Machine-learning estimates, not calculations

Q: What does ML-predicted HSE06 give for the complex formed by a carbon interstitial defect and a hydrogen interstitial defect (C(i)–H(i)) in hafnium zirconate [Pc] (an ordered alloy)?
A: The binding energy for neutral defects (energy released on pairing) is 2.33 eV.

Task: estimate the ML-predicted HSE06 result for the complex formed by sodium incorporated on the silicon sublattice and a sodium interstitial defect (Na(Si)–Na(i)) in alpha-quartz silicon dioxide [P3221].
Answer: binding energy for Na(Si)¹⁺ + Na(i)¹⁺ ⇌ (Na(Si)-Na(i))²⁺ (energy released on pairing) 0.29 eV

Task: estimate the ML-estimated HSE06 result for the complex formed by beryllium incorporated on the aluminum sublattice and fluorine incorporated on the oxygen sublattice (Be(Al)–F(O)) in corundum (aluminium oxide) (remark: shallow levels aren't counted).
Answer: (0/2−) thermodynamic transition level below the conduction band edge 0.15 eV

Task: estimate the ML-HSE06 result for the complex formed by carbon incorporated on the gallium sublattice and hafnium incorporated on the gallium sublattice (C(Ga)–Hf(Ga)) in beta-gallia [C2/m].
Answer: binding energy for E_F = E_v + E_g/2 (energy released on pairing) 0.06 eV